crystal & space group & case & theory & remark & result \\
\hline
Ba$_2$Zr$_4$AlGeSb$_3$ & No. 59 & - & ML-HSE06 & - & predicted band gap 0.00 eV \\
CoAl(110) on ZrO2(001) (baddeleyite structure) & - & - & ML-r2SCAN+rVV10 with HSE06 band edges & - & electron barrier 1.26 eV \\
NaTaO$_3$/KSb$_{0.75}$Ta$_{0.25}$O$_3$ heterojunction, strained to KTaO$_3$ (001) & - & - & an ML model of a dielectric-dependent hybrid + SOC & this method failed a lab check & hole barrier from the first layer into the second 0.28 eV \\
(10-1)-oriented Cs$_2$Hg$_3$Ge$_2$S$_8$ surface & No. 5 & from the bulk band edges & ML-r2SCAN+rVV10 & - & ionization potential 5.72 eV \\
(10-10)-oriented Ti$_3$Au$_2$C$_2$ surface & No. 186 & - & ML-r2SCAN & - & work function 4.18 eV \\
CuGaSeS & I212121 & - & ML-r2SCANh & without LO-TO splitting & top optical phonon 336 cm⁻¹ \\
GdYSc$_6$O$_{12}$ & No. 38 & - & ML-r2SCAN, quasi-harmonic to first order & - & mean linear thermal expansion at 300 K by r2SCAN 7.2 10⁻⁶/K \\
LaGa$_{0.25}$Al$_{0.75}$O$_3$/BiY$_{0.5}$Al$_{0.5}$O$_3$ heterojunction, strained to Ca$_{0.5}$Pb$_{0.5}$Zr$_{0.5}$Hf$_{0.5}$O$_3$ (001) & - & - & an ML model of a dielectric-dependent hybrid + SOC & this method failed a lab check & hole barrier from the first layer into the second -0.48 eV \\
a-As–Sb–Se (30 at.% As, 39 at.% Sb and 31 at.% Se) & - & - & ML-r2SCAN+rVV10 & a learned potential made the glass & formation energy 0.00 eV/atom \\
1L SnSe supported on NiSi$_2$(111) & - & - & ML-r2SCAN+rVV10 with HSE06 band edges & this method failed a lab check & electron barrier 0.82 eV \\
(10-1)-oriented PdAu$_3$Al$_2$ surface & No. 12 & - & ML-r2SCAN & - & surface energy 1.07 J/m² \\
RuO$_2$(110) (P4$_2$/mnm) on a GeTe(100) (Fm-3m) substrate & - & - & ML-r2SCAN+rVV10 & this method failed a lab check & work of separation 1.38 J/m² \\
Bi2BeS4 & Fd-3m & - & ML-r2SCAN and r2SCAN+rVV10 & - & static permittivity 47.0 \\
(201)-oriented FePd$_8$Au$_3$ surface & No. 2 & - & ML-RPBE & - & adsorption energy of O by RPBE 1.19 eV \\
(010)-oriented Ca$_2$Zn$_5$Ga surface & No. 63 & - & an ML model of the study of adsorption in HSE06 (starting from r2SCAN's structures) & - & adsorption energy of H2O by HSE06 -0.65 eV \\
As2 C6 Dy1 In2(0001) & P$\bar{3}$m1, #164 & - & ML-r2SCAN & - & surface energy 0.06 J/m² \\
(010)-oriented Ti$_4$PtGa$_2$ surface & No. 63 & - & ML-r2SCAN & - & surface energy 1.82 J/m² \\
ZrSi$_3$/a-SiO$_2$ gate stack & - & - & ML-r2SCAN & a learned potential made the glass & unrelaxed work of separation 0.63 J/m² \\
LiCeOTe & P4/nmm & Y on Ce's site & ML-r2SCAN with HSE06 band edges & further charges may be stable & transition level above valence band (0/-1) 2.01 eV \\
(210)-oriented Cu$_2$HgTiTe$_4$ surface & No. 111 & - & ML-r2SCAN & - & surface energy 0.36 J/m² \\
P-43m Cu3NbSe4(110) on P63/mmc WS2(0001) & - & - & ML-r2SCAN+rVV10 with HSE06 band edges & - & valence offset (film less substrate) 0.54 eV \\
CaTiO$_3$(100) (Pnma)/NbRuSb(110) (F-43m) interface, lattice match 3 & - & - & ML-r2SCAN+rVV10 with HSE06 band edges & - & valence offset (film less substrate) -3.40 eV \\
YRu$_4$P$_{12}$ & No. 10 & ruthenium diffusion via vacancies, path: the easiest & ML-r2SCAN on a learned potential's paths & - & migration barrier 3.33 eV \\
1L InSe supported on Pt(110) & - & - & ML-r2SCAN+rVV10 & - & unrelaxed work of separation 1.31 J/m² \\
1L PbI$_2$ supported on NiSi$_2$(111) & - & - & ML-r2SCAN+rVV10 & - & unrelaxed work of separation 0.24 J/m² \\
MnSbF4 & P21/c & - & ML-r2SCAN+U & - & mean electron mass 1.06 electron masses \\
HfPbAuIn & No. 216 & - & ML-r2SCAN & - & energy of formation -0.10 eV per atom \\
Ca$_6$UWN$_8$ & No. 6 & - & ML-r2SCAN & - & hole mass 3.4 m_e \\
(101)-oriented BaSr$_{12}$Ca$_5$ surface & No. 12 & - & ML-r2SCAN & - & surface energy 0.39 J/m² \\
Cr$_2$ZrSe$_5$ & No. 36 & - & ML-r2SCAN+rVV10 & - & shear modulus 27.7 GPa \\
Ba$_{0.5}$Sr$_{0.5}$Zr$_{0.5}$Sn$_{0.5}$O$_3$/Ba$_{0.5}$Pb$_{0.5}$Zr$_{0.5}$Hf$_{0.5}$O$_3$ heterojunction, strained to Ba$_{0.5}$Pb$_{0.5}$Zr$_{0.5}$Hf$_{0.5}$O$_3$ (001) & - & - & an ML model of a dielectric-dependent hybrid + SOC & this method failed a lab check & electron barrier from the first layer into the second -1.09 eV \\
Al3Cu2Rh6Au2 & I4/mmm & - & ML-r2SCAN & - & predicted band gap 0.00 eV \\